Estimated by a model fitted to DFT

We ran estimated r2SCAN on vacancy-mediated In_Hf (V_Hf partner) in the -5 charge state in HfO2 (polar orthorhombic) and found that its migration energy is 2.35 eV. We ran estimated HSE06 on Mn on interstitial sites carrying total charge 0 in SiC (4H) and found that its diffusion barrier is 2.41 eV. We ran ML-predicted r²SCAN on interstitial vanadium diffusion in monoclinic zirconium(IV) oxide (+1 charge state) and found that its migration barrier is 2.57 eV. When C_int, q = -2 in GaSb (zinc-blende) is calculated with ML-predicted HSE06, the hopping barrier for long-range diffusion is 0.88 eV. We ran ML-r2SCAN on Sn atom at an interstitial site [+4] in LiTaO3 (R3c) (rhombohedral) and found that its activation energy for migration is 3.07 eV. When vacancy-mediated C_O (V_O partner) with charge -2 in GeO2 (α-quartz) is calculated with ML-r2SCAN, the hopping barrier for long-range diffusion is 3.47 eV. We ran ML-HSE06 on the interstitial Mn atom [+3] in ZnSe (zinc-blende) and found that its migration barrier is 0.89 eV. When mobile interstitial Te [0] in C (Fd-3m) (diamond-cubic) is calculated with surrogate r2SCAN, the energy barrier for diffusion (excluding formation) is 5.93 eV.